* RbCaCdBr5 in C2/c: ML-r²SCAN r2SCAN gap without the coupling 3.93 eV